Estimates, from a fitted model

Columns: ML-estimated band gap [eV]; ML-estimated modulus of compression [GPa]; ML-estimated volume per atom [Å³]
BiPbBr0.2Cl0.8O2: 2.54 51 19.72
CsSrAsS4: 2.87 21 29.1
Na2.5Y0.8Nb0.2Cl6: 4.21 17 25.5
Na2Zr3Re4O21: 3.33 45 16.22
Nb4Cu9(SbS3)4: 1.55 45 20.9
Hf0.97Mn0.03S2: 2.04 39 22.2
Sr2BN2Br0.85Cl0.15: 3.54 50 21.1
K0.96Rb0.04SbP2Se6: 2.13 19 27.6
BaSrDy2O5: 4.78 110 16.00
F-43m MgAg0.99Li0.01As: 0.51 65 20.0
Rb3Cr2I8.8Cl0.2: 1.31 13 38.9
Cs2PdI5Br: 1.15 13 39.8
Lu0.7Tb0.3VO4: 3.59 140 13.15
Tl4SnI6: 2.13 17 38.9
Rb1.56Ni0.45Ge7.55O16: 4.11 90 13.94
CuAgHgGeSe4: 0.77 58 24.3
Cs1.88Rb0.12NaInF6: 7.47 36 17.92
SnSiS: 0.99 50 22.1
Y2CaZnO5: 4.82 130 12.85
Ga0.9Sr0.1HO2 (#62): 5.02 120 8.72
Yb4AlSbSe9: 1.07 57 24.9
Ba3NbS4Cl: 1.37 45 27.3
Na6HgSe4: 2.14 27 25.7
Na0.08Ag1.92Se: 0.62 57 20.9